ML-r²SCAN shifted to the HSE06 gap gives orthorhombic Fe$_{3}$BiO$_{7}$ [No. 63] an index of refraction at 589 nm of 2.87. ML-r2SCAN predicts that trigonal LaZr$_{4}$Ta$_{2}$Rh$_{5}$ [No. 156] has a single-crystal elastic constant C11 of 229 GPa. ML-r2SCAN gives rhombohedral Ac$_{6}$TeO$_{12}$ [No. 148] a phonon free energy at 600 K of -94 meV/atom. ML-r2SCAN predicts that trigonal Ag$_{4}$In$_{2}$Ga [No. 156] has a ħω_p (max) of 7.49 eV.